Estimated by a model fitted to DFT

According to ML-estimated r2SCAN+rVV10, Ba (110) bonded to orthorhombic perovskite-type LaScO₃ (100) (remark: this method failed a lab check: a work of adhesion's change between two substrates) has an interface separation energy of 0.84 J/m2.
At the ML-estimated r2SCAN+rVV10 level, hexagonal Hf₅Si₃ (101̄1) on cubic ScPt₃ (110) shows a work of separation per unit area of 5 J/m2.
According to ML-estimated r2SCAN+rVV10, body-centered cubic W (110) on orthorhombic CoGe₂ (201) has a work of separation per unit area of 4.17 J/m2.
At the ML-estimated r2SCAN+rVV10 level, cubic TiW (111) [bcc (111)] on trigonal NiTe₂ (0001) shows a work of separation per unit area of 3.19 J/m2.
According to ML-estimated r2SCAN+rVV10, cubic BP (110) on cubic Li₂AgSb (110) has a work of separation per unit area of 1.18 J/m2.
At the ML-estimated r2SCAN+rVV10 level, trigonal Sm₂O₂Se (011̄1) on orthorhombic InI (001) shows a work of separation per unit area of 0.41 J/m2.
At the ML-estimated r2SCAN+rVV10 level, P6222 NbGe2(10-10) on F-43m LiZnP(110) (remark: this method failed a lab check: work of separation) shows a work of separation per unit area of 1.48 J/m2.
At the ML-estimated r2SCAN+rVV10 level, α-V₃S (101) on monoclinic Ta₂Te₃ (201̄) shows a work of separation per unit area of 1.24 J/m2.
According to ML-estimated r2SCAN+rVV10, rhombohedral Bi₄Se₃ (0001) on cubic ZnTe (110) (remark: this method failed a lab check: work of separation) has a work of separation per unit area of 0.26 J/m2.
At the ML-estimated r2SCAN+rVV10 level, P21/m Ir4Si5(10-1) on I4/mmm NbGa3(101) shows a work of separation per unit area of 3.08 J/m2.
According to ML-estimated r2SCAN+rVV10, B35 CoSn (202̄1) on cubic CoSi₂ (110) has a work of separation per unit area of 2.76 J/m2.
According to ML-estimated r2SCAN+rVV10, P63/mmc Zr(0001) on Fm-3m Yb(111) has a work of separation per unit area of 2.26 J/m2.
According to ML-estimated r2SCAN+rVV10, Ru (0001) bonded to Ti-terminated 211 MAX-type Ti₂GaC (0001) (remark: this method has passed no lab check, and failed one on pairs that react) has an interface separation energy of 5.63 J/m2.
At the ML-estimated r2SCAN+rVV10 level, cubic Co₃O₄ (110) on orthorhombic LaScO₃ (001) shows a work of separation per unit area of 2.62 J/m2.
According to ML-estimated r2SCAN+rVV10, tetragonal BaO₂ (001) on trigonal Ho₂O₂Se (0001) has a work of separation per unit area of 0.64 J/m2.
According to ML-estimated r2SCAN+rVV10, hexagonal LaZn₅ (101̄0) on rock-salt ThGe (100) has a work of separation per unit area of 2.03 J/m2.